Sr4Sn2Ga [R-3m] / ML-r2SCAN / Debye temperature 205 K